Surrogate-model predictions for real and hypothetical materials (not simulated directly).

Calculations on Mg4Pd2InGa (P-6m2) with ML-DFT (r2SCAN) yield an interband ε<sub>2</sub> at 1.5 eV of 15.

With ML-DFT (r2SCAN), we obtain for Hf3VC2In2 (P3m1) an interband ε<sub>2</sub> at 1.5 eV of 23.

Calculations on triclinic Ta<sub>4</sub>Ga<sub>2</sub>Mo (P-1) with ML-DFT (r2SCAN) yield an interband ε<sub>2</sub> at 1.5 eV of 29.

Calculations on Cu3Ag2Zn4 (C2/m) with ML-DFT (r2SCAN) yield an interband ε<sub>2</sub> at 1.5 eV of 3.2.

With ML-DFT (r2SCAN), we obtain for orthorhombic Y<sub>6</sub>Zn<sub>5</sub>Sn (Immm) an interband ε<sub>2</sub> at 1.5 eV of 27.

Calculations on Y6InSe3S2 (C2/m) with ML-DFT (r2SCAN) yield an interband ε<sub>2</sub> at 1.5 eV of 11.

Calculations on orthorhombic Y<sub>2</sub>AuSb<sub>5</sub> (Cmcm) with ML-DFT (r2SCAN) yield an interband ε<sub>2</sub> at 1.5 eV of 25.

Calculations on La6BiP2Se3 (C2/m) with ML-r2SCAN+rVV10 yield an interband ε<sub>2</sub> at 1.5 eV of 1.6.

With ML-DFT (r2SCAN), we obtain for TiP2 (I4/mcm) an interband ε<sub>2</sub> at 1.5 eV of 16.

With ML-DFT (r2SCAN), we obtain for BaHf4S8 (R-3m) an interband ε<sub>2</sub> at 1.5 eV of 0.13.

Calculations on cubic MgIn<sub>3</sub> (Pm-3m) with ML-DFT (r2SCAN) yield an interband ε<sub>2</sub> at 1.5 eV of 32.

Calculations on tetragonal ZrMnPt<sub>6</sub> (P4/mmm) with ML-DFT (r2SCAN) yield an interband ε<sub>2</sub> at 1.5 eV of 28.

Calculations on monoclinic LaSn<sub>3</sub>Au<sub>2</sub> (C2/m) with ML-DFT (r2SCAN) yield an interband ε<sub>2</sub> at 1.5 eV of 34.

Calculations on tetragonal ZnNbAu<sub>2</sub> (P4/mmm) with ML-DFT (r2SCAN) yield an interband ε<sub>2</sub> at 1.5 eV of 14.

Calculations on hexagonal Nd<sub>3</sub>Cu<sub>2</sub>TaAl<sub>3</sub> (P-62m) with ML-DFT (r2SCAN) yield an interband ε<sub>2</sub> at 1.5 eV of 26.

With ML-DFT (r2SCAN), we obtain for MgNi2As2 (I4/mmm) an interband ε<sub>2</sub> at 1.5 eV of 14.